Estimated by a model fitted to DFT

At the ML-estimated r2SCAN+rVV10 level, dysprosium dihydride (110) on a HfMo2(100) substrate shows an interface separation energy of 2.89 J/m2.

At the ML-estimated r2SCAN+rVV10 level, Re(0001) on CeO2(110) (fluorite structure) (remark: this method failed a lab check: a work of adhesion's change between two substrates) shows a work of interfacial separation per unit area of 1.82 J/m2.

At the ML-estimated r2SCAN+rVV10 level, LiPd(0001) on a platinum(100) substrate shows an interface separation energy of 4.18 J/m2.

At the ML-estimated r2SCAN+rVV10 level, molybdenum disilicide (001) on a Ba2ZnBi2(010) substrate (remark: this method failed a lab check: work of separation) shows an interface separation energy of 1.15 J/m2.

At the ML-estimated r2SCAN+rVV10 level, ruthenium(10-10) on an indium fluoride (11-20) substrate (remark: this method failed a lab check: work of separation) shows an interface separation energy of 1.37 J/m2.

At the ML-estimated r2SCAN+rVV10 level, hafnium dihydride (112) on an indium(001) substrate shows an interface separation energy of 1.55 J/m2.

At the ML-estimated r2SCAN+rVV10 level, CaZn2P2(0001) on a SrMg2Sb2(0001) substrate shows an interface separation energy of 0.89 J/m2.

At the ML-estimated r2SCAN+rVV10 level, R-3m PtCoO2(0001) on Pm-3n Mo3Si(110) shows an interface separation energy of 6.15 J/m2.

According to ML-estimated r2SCAN+rVV10, MgPdF6(0001) on a RbTbSe2(10-14) substrate has an interface separation energy of 1.27 J/m2.

According to ML-estimated r2SCAN+rVV10, Zr(0001) on GeO2(110) (rutile structure) (remark: this method failed a lab check: a work of adhesion's change between two substrates) has a work of interfacial separation per unit area of 3.15 J/m2.

According to ML-estimated r2SCAN+rVV10, monoclinic molybdenum dioxide (010) on a scandium monosilicide (010) substrate has an interface separation energy of 2.3 J/m2.

According to ML-estimated r2SCAN+rVV10, cobalt monogermanide (100) on a potassium fluoride (100) substrate (remark: this method failed a lab check: work of separation) has an interface separation energy of 0.41 J/m2.

According to ML-estimated r2SCAN+rVV10, Zr3AlN(001) on a Nb3Te(111) substrate has an interface separation energy of 3.12 J/m2.

According to ML-estimated r2SCAN+rVV10, I4/mcm TiSb2(110) on Pm-3m NbRh3(110) has an interface separation energy of 3.46 J/m2.

According to ML-estimated r2SCAN+rVV10, hafnium dihydride (101) on a NaErS2(10-11) substrate (remark: this method failed a lab check: work of separation) has an interface separation energy of 0.97 J/m2.

According to ML-estimated r2SCAN+rVV10, magnesium(10-10) on a ZrMo2(111) substrate has an interface separation energy of 3.26 J/m2.

According to ML-estimated r2SCAN+rVV10, platinum diselenide (0001) on a dinickel silicide (001) substrate has an interface separation energy of 1.3 J/m2.

At the ML-estimated r2SCAN+rVV10 level, Pm-3m YbIn(100) on Pnma Sr2Sn(100) (remark: this method failed a lab check: work of separation) shows an interface separation energy of 1.65 J/m2.

At the ML-estimated r2SCAN+rVV10 level, Fm-3m YH2(111) on F-43m GaSb(100) (remark: this method failed a lab check: work of separation) shows an interface separation energy of 1.25 J/m2.

According to ML-estimated r2SCAN+rVV10, PbTi3O7(001) on a BaMg2As2(0001) substrate has an interface separation energy of 1.07 J/m2.

At the ML-estimated r2SCAN+rVV10 level, platinum(100) on a MgSe2(110) substrate (remark: this method failed a lab check: work of separation) shows an interface separation energy of 2.39 J/m2.

At the ML-estimated r2SCAN+rVV10 level, tungsten disilicide (001) on a NbAu2(11-20) substrate shows an interface separation energy of 3.56 J/m2.

According to ML-estimated r2SCAN+rVV10, P63/mmc Pt2B(0001) on P63/mcm Ti5Si3(10-10) has an interface separation energy of 5.04 J/m2.

According to ML-estimated r2SCAN+rVV10, zirconium silicon selenide (001) on a zinc germanium arsenide (100) substrate (remark: this method failed a lab check: work of separation) has an interface separation energy of 0.19 J/m2.

At the ML-estimated r2SCAN+rVV10 level, magnesium(10-10) on a cubic zirconia(111) substrate (remark: this method failed a lab check: work of separation) shows an interface separation energy of 0.83 J/m2.

At the ML-estimated r2SCAN+rVV10 level, F-43m AlAs(100) on P4mm PbTiO3(100) shows an interface separation energy of 1.78 J/m2.

According to ML-estimated r2SCAN+rVV10, LiTl(100) on a BaHfN2(001) substrate (remark: this method failed a lab check: work of separation) has an interface separation energy of 0.69 J/m2.

At the ML-estimated r2SCAN+rVV10 level, titanium monosilicide (210) on a diiron boride (101) substrate shows an interface separation energy of 3.55 J/m2.

At the ML-estimated r2SCAN+rVV10 level, P4/nmm ZrSiS(001) on R-3c Fe2O3(10-11) (remark: this method failed a lab check: work of separation) shows an interface separation energy of 0.59 J/m2.

At the ML-estimated r2SCAN+rVV10 level, Fd-3m LaNi2(100) on Pm-3m LaAlO3(110) (remark: this method failed a lab check: work of separation) shows an interface separation energy of 1.48 J/m2.

According to ML-estimated r2SCAN+rVV10, P6/mmm YGa2(10-11) on P63/mmc Hf(10-10) has an interface separation energy of 2.95 J/m2.

At the ML-estimated r2SCAN+rVV10 level, P6/mmm NbAu2(11-20) on Immm K2PtS2(001) (remark: this method failed a lab check: work of separation) shows an interface separation energy of 0.6 J/m2.